Crystal	Symmetry	Theory	Result
LiCa2AgAs2	R-3m	ML-r²SCAN	r2SCAN electronic dielectric constant 9.9
In4Bi2Se7S	P21	ML-HSEsol	optical dielectric constant 9.7
CaZn2Fe2O7·H2O	Aea2	ML-r²SCAN	optical dielectric constant 4.41
BaGd2Si3O10	Cmcm	ML-HSE	optical dielectric constant 2.98
Cs5BiMo4O16	C2/c	ML-r²SCAN	optical dielectric constant 3.10
Cs2NaVF6	C2/m	ML-HSE	optical dielectric constant 2.22
Cd5OSe4	Cmc21	ML-r²SCAN	optical dielectric constant 6.74
Li4AuI6F	P2/m	ML-r²SCAN and r²SCAN+rVV10	optical dielectric constant 5.82
BaLaAgO3	P21/m	ML-HSE	optical dielectric constant 3.81
Cs2ReO3Cl3	Pnma	ML-r²SCAN	optical dielectric constant 2.82
CaLa2O4	I-42d	ML-r²SCAN and r²SCAN+rVV10	optical dielectric constant 4.40
MgSiO3	C2/c	ML-HSE	optical dielectric constant 2.66
LuFeO3	Pnma	ML-HSE	optical dielectric constant 5.03
CsSn2Ti3NbO13	P-1	ML-r²SCANh	optical dielectric constant 3.71
Cs2SrP2O6	R-3m	ML-r²SCAN	r2SCAN electronic dielectric constant 2.80
Ba4Cu3SnO9	P-1	ML-HSE	optical dielectric constant 4.39
NiSc3O6	Pa-3	ML-HSE06, on the structure from r²SCAN	ion-clamped dielectric constant from the HSE06 hybrid functional 4.77
Li3UV2S6	C2/m	ML-r²SCAN and r²SCAN+rVV10	optical dielectric constant 9.3
Sr2ZnAl2N4	C2/c	ML-r²SCAN	r2SCAN electronic dielectric constant 5.18
Ti3P2RuPt3O19	I4	ML-r²SCAN	optical dielectric constant 7.46
CsZn2AgO3	I-42m	ML-r²SCAN	optical dielectric constant 4.57
K3BiO	P1	ML-r²SCANh	optical dielectric constant 4.51
Li3TaO4	I-43m	ML-r²SCAN	r2SCAN electronic dielectric constant 3.56
AgCaPO4	P21/c	ML-HSE	optical dielectric constant 2.99